This document contains no calculations or measurements, only machine-learned estimates of what each named method would give. Some random noise has been added.

What does ML-predicted r²SCAN+rVV10 give for the work of separation (relaxed, with the impurity staying on whichever surface gives the lower energy) of RuAl(110) on ζ-Fe2N-type Mo2C(111) with 10.9 atoms/nm² of Mg between them (remark: this method has passed no lab check, and failed one on pairs that react)? 2.89 J m-2.
Based on ML-predicted r²SCAN+rVV10, the impurity-modified work of separation for the Sr(111)-on-CuAl2-type W2B(101) interface carrying B at an areal density of 10.7 nm^-2 (remark: this method has passed no lab check, and failed one on pairs that react) is estimated at about 2.9 J m-2.
For a system consisting of the Au(001)/MnP-type IrSi(011) junction incorporating Ti at a coverage of 0.64 ML (remark: not checked against measurements), the ML-predicted r2SCAN relaxed film-substrate work of separation is about 3.38 J m-2.
In the case of RuAl(110) on ζ-Fe2N-type W2C(101) with 12.9 B atoms per square nanometre trapped beneath the film (remark: this method has passed no lab check, and failed one on pairs that react), the relaxed work of separation (impurity left on the energetically preferred surface) from ML-predicted r²SCAN+rVV10 is 3.8 J m-2.
Property: work of separation (relaxed separated slabs minus the joined interface, per unit area, with the impurity on its preferred side); system: Ag(001) bonded to cubic perovskite-type SrMoO3(110) with O at 0.19 monolayer coverage in between (remark: not checked against measurements); ML-predicted r2SCAN value: 0.3 J m-2.
Density functional theory with ML-predicted r2SCAN puts the work of adhesion (energy per area to part the interface into relaxed surfaces, leaving the impurity where the energy is lower) for B-terminated aluminium diboride-type NbB2(0001) covered first with a sheet density of 1.2e15 S atoms per cm² and then with Cu(111) (remark: not checked against measurements) at 0.2 J m-2.
In this work, the relaxed interfacial work of separation for Bi(0001) on MnP-type PtSi(111) with H at an areal density of 12.0 nm^-2 trapped beneath the film (remark: this method has passed no lab check, and failed one on pairs that react) at the ML-predicted r²SCAN+rVV10 level is 0.41 J m-2.
For AgMg(110) on Mg-terminated aluminium diboride-type MgB2(0001) with 6.7 atoms of F per square nanometre between them (remark: this method has passed no lab check, and failed one on pairs that react), the relaxed adhesion energy (work per area to split the interface, minimized over which surface keeps the impurity) at the ML-predicted r²SCAN+rVV10 level of theory is about 1.1 J m-2.
For the relaxed separation work for an overlayer of In(101) on HfO2(101) (tetragonal zirconia type) with Ti at 12.5 atoms per nm² at the buried interface (remark: this method failed a lab check: a work of adhesion's change between two substrates), the ML-predicted r²SCAN+rVV10 value is 2.60 J m-2.
In the case of the Pt(001)/orthorhombic perovskite-type SrHfO3(001) interface with C at 0.83 monolayer coverage (remark: this method failed a lab check: a work of adhesion's change between two substrates), the relaxed interfacial work of separation from ML-predicted r²SCAN+rVV10 is 1.9 J m-2.
In the ML-predicted r2SCAN description of Rh(001) on HfO2(100) (polar orthorhombic hafnia type) with C impurities at 7.9e14 cm⁻² between them (remark: not checked against measurements), the film-substrate work of separation (including relaxation, with the impurity remaining on the surface where it is more stable) is about 0.1 J m-2.
